{"compound": "a-(HfO₂)₀.₃₇₅(TiO₂)₀.₂₇₃(La₂O₃)₀.₁₃₆(ZrO₂)₀.₂₁₆", "method": "ML-r2SCAN with HSE06's shift", "remark": "a learned potential made the glass; this method failed a lab check", "estimated Tauc gap [eV]": 4.52}
{"compound": "Fm-3m BaSe(100) on F-43m ZnS(110)", "method": "ML-r2SCAN+rVV10", "remark": "this method failed a lab check", "W_sep [J m-2]": 0.40}
{"compound": "ScSn₃Te₆", "space_group": "P1̄, triclinic", "method": "ML-r2SCAN+rVV10", "G [GPa]": 12.6}
{"compound": "Pb₄SeO₃", "space_group": "Pm, monoclinic", "method": "ML-r2SCAN+rVV10", "remark": "without LO-TO splitting", "highest phonon wavenumber at q = 0 (without LO–TO splitting) [cm-1]": 468}